None of the values below was calculated or measured; each is a machine-learned estimate of what the named method would yield. Some random noise has been added.

ML-estimated hybrid DFT (HSE06) binding energy Eb (> 0 is attractive) for neutral pair from neutral constituents for the complex formed by a bromine-on-nitrogen substitution and the vanadium interstitial in hexagonal boron nitride: 1.9 eV.
According to ML-estimated hybrid DFT (HSE06), the binding energy of the complex (isolated defects minus complex) for neutral defects for the complex formed by zirconium-site carbon and a lithium interstitial (C_{Zr}–Li_{i}) in baddeleyite (ZrO2) equals 2.0 eV.
In this work, the binding energy Eb (neutral pair from neutral constituents, isolated defects minus complex) for Al_{i}–Cr_{N} in N2 O1 Si2 (Cmc2_1, orthorhombic) at the ML-estimated hybrid DFT (HSE06) level is 3.45 eV.
The ML-estimated hybrid DFT (HSE06) value of the neutral-pair binding energy (positive when the pair is more stable than its separate neutral parts) for the nearest-neighbour pair of an added lithium atom on top of the layer and sulfur on the Mo sublattice in single-layer MoTe2 is about 1.81 eV.
Based on ML-estimated hybrid DFT (HSE06), the association energy (energy cost of separating the pair) for neutral pair from neutral constituents for a vacancy of O next to vanadium on Si's site in α-quartz SiO2 (P3221) is estimated at 0.93 eV.
Property: neutral-pair binding energy; system: a defect pair in single-layer MoSe2 with a single zirconium adatom next to an added vanadium atom on top of the layer; ML-estimated hybrid DFT (HSE06) value: about 2.2 eV.
Based on ML-estimated hybrid DFT (HSE06), the E_bind (neutral pair from neutral constituents, energy cost of separating the pair) for S on C's site next to interstitial Nb in C (Fd-3m) is estimated at 1.3 eV.
Here the E_bind for neutral pair from neutral constituents (energy cost of separating the pair) for a S–Sn defect pair (S(C)–Sn(C)) in cubic diamond (C) is given by ML-estimated hybrid DFT (HSE06) as -0.27 eV.
